Output of a DFT surrogate (not simulated directly)

Crystal	Symmetry	Functional	Predicted band-gap energy [eV]
SrAg10Al2	#69	ML-DFT-r2SCAN	0.0